{"formula": "β-Al₀.₂₅In₀.₅Ga₁.₂₅O₃/β-Al₁.₂₅In₀.₅Ga₀.₂₅O₃ interface on β-Ga₂O₃(2̄01)", "xc": "an ML model of a dielectric-dependent hybrid+SOC", "remark": "this method failed a lab check", "valence band offset (β-Al₀.₂₅In₀.₅Ga₁.₂₅O₃ relative to β-Al₁.₂₅In₀.₅Ga₀.₂₅O₃) [eV]": 0.3}
{"formula": "AlAsSb (Sb fraction 0.625)/AlAsSb (Sb fraction 0.75) interface on GaAs₀.₃₇₅Sb₀.₆₂₅(001)", "xc": "ML-HSE06+SOC", "remark": "this method failed a lab check", "conduction band offset (AlAs₀.₂₅Sb₀.₇₅ relative to AlAs₀.₃₇₅Sb₀.₆₂₅) [eV]": 0.0}
{"formula": "a-Dy₀.₈Al₀.₂O₁.₅/1L MoS₂", "xc": "ML-r2SCAN with hybrid band edges", "remark": "a learned potential made the glass; this method failed a lab check; 4f levels left out", "conduction band offset (Dy₀.₈Al₀.₂O₁.₅ relative to MoS₂) [eV]": 3.4}
{"formula": "amorphous 88SiO₂–12TiO₂ (mol%)", "xc": "ML-HSE06", "remark": "a learned potential made the glass", "estimated E_g including tail states [eV]": 5.4}
{"formula": "CoAl(110) bonded to Ca-terminated CaTiO₃(010)", "xc": "ML-r2SCAN+rVV10", "remark": "this method failed a lab check", "reversible work per unit area to separate the interface into two free surfaces [J/m^2]": 1.1}
{"formula": "barium zirconium oxide (Ba₃Zr₂O₇)", "sg": "I4/mmm, #139", "case": "(100)-oriented surface", "xc": "ML-r2SCAN", "ionization potential [eV]": 4.1}
{"formula": "Sc2HfIr4Al", "sg": "R-3m", "xc": "ML-r2SCAN", "formation energy per atom [eV per atom]": -1.1}
{"formula": "lead magnesium molybdenum oxide (PbMgMoO₆)", "sg": "R3m, #160", "xc": "ML-r2SCAN", "estimated bandgap energy [eV]": 1.6}